Values estimated by a neural network for materials that may not exist

With ML-r2SCAN meta-GGA, we obtain for the Ir$_3$Pt/amorphous Al$_2$O$_3$ interface (remark: a learned potential made the glass) an ideal work of separation with unrelaxed surfaces of 1.34 J/m^2.

Calculations on the crystalline W$_3$Zn/amorphous Al$_2$O$_3$ interface, with 4.5 O/nm² at the interface with ML-r2SCAN meta-GGA (remark: a learned potential made the glass) yield an ideal work of separation with unrelaxed surfaces of 2.18 J/m^2.

With ML-r2SCAN meta-GGA, we obtain for Co3Ti on amorphous ZrO2 with 2 O/nm² between them (remark: a learned potential made the glass) an ideal work of separation with unrelaxed surfaces of 3.48 J/m^2.

Calculations on the CuPt/amorphous Al$_2$O$_3$ interface with ML-r2SCAN meta-GGA (remark: a learned potential made the glass) yield an ideal work of separation with unrelaxed surfaces of 1.36 J/m^2.

With ML-r2SCAN meta-GGA, we obtain for InIr on amorphous ZrO2 (remark: a learned potential made the glass) an ideal work of separation with unrelaxed surfaces of 0.80 J/m^2.

Calculations on the crystalline Hf$_3$NbAs$_4$/amorphous Al$_2$O$_3$ interface with ML-r2SCAN meta-GGA (remark: a learned potential made the glass) yield an ideal work of separation with unrelaxed surfaces of 1.15 J/m^2.

Calculations on BiMg on amorphous SiO2 with ML-r2SCAN meta-GGA (remark: a learned potential made the glass) yield an ideal work of separation with unrelaxed surfaces of 0.61 J/m^2.

Calculations on the Ba$_3$Hf/amorphous SiO$_2$ interface with ML-r2SCAN meta-GGA (remark: a learned potential made the glass) yield an ideal work of separation with unrelaxed surfaces of 2.95 J/m^2.

Calculations on the Ru$_3$Be/amorphous ZrO$_2$ interface with ML-r2SCAN meta-GGA (remark: a learned potential made the glass) yield an ideal work of separation with unrelaxed surfaces of 2.51 J/m^2.

With ML-r2SCAN meta-GGA, we obtain for the TiZr/amorphous Al$_2$O$_3$ interface, with 4.5 O/nm² at the interface (remark: a learned potential made the glass) an ideal work of separation with unrelaxed surfaces of 2.97 J/m^2.

Calculations on the NiRu/amorphous ZrO$_2$ interface, with 7 O/nm² at the interface with ML-r2SCAN meta-GGA (remark: a learned potential made the glass) yield an ideal work of separation with unrelaxed surfaces of 2.35 J/m^2.

With ML-r2SCAN meta-GGA, we obtain for the Ta$_3$La/amorphous Al$_2$O$_3$ interface, with 4.5 O/nm² at the interface (remark: a learned potential made the glass) an ideal work of separation with unrelaxed surfaces of 2.43 J/m^2.